Estimates for ideal, clean interfaces

* chalcopyrite CaGeN<sub>2</sub>(110) grown on orthorhombic Ta<sub>3</sub>I<sub>7</sub>(001): estimated r2SCAN+rVV10 ideal work of separation 0.3 J/m²
* Al(001)/FeSi-structured CoSi(001) interface: estimated r2SCAN+rVV10 (remark: this method has passed no lab check, and failed one on pairs that react) ideal work of separation 2.8 J/m²
* orthorhombic SrCaSn(100) grown on antiperovskite Na<sub>3</sub>OCl(100): estimated r2SCAN+rVV10 ideal work of separation 1.2 J/m²
* tetragonal BaS<sub>3</sub>(001) grown on orthorhombic BeSiN<sub>2</sub>(010): estimated r2SCAN+rVV10 ideal work of separation 0.8 J/m²
* tetragonal Zr<sub>2</sub>Ni(110) grown on hexagonal Tc(10-10): estimated r2SCAN+rVV10 ideal work of separation 4.9 J/m²
* rhombohedral KYS<sub>2</sub>(10-14) grown on orthorhombic BaPbO<sub>3</sub>(121): estimated r2SCAN+rVV10 ideal work of separation 0.8 J/m²
* Pt<sub>3</sub>Sn(111)/Al-terminated 211 MAX-structured Ti<sub>2</sub>AlN(0001) interface: estimated r2SCAN+rVV10 (remark: this method has passed no lab check, and failed one on pairs that react) ideal work of separation 3.8 J/m²
* fluorite-type NiSi<sub>2</sub>(110) grown on cubic BeSe(110): estimated r2SCAN+rVV10 (remark: this method failed a lab check: work of separation) ideal work of separation 0.6 J/m²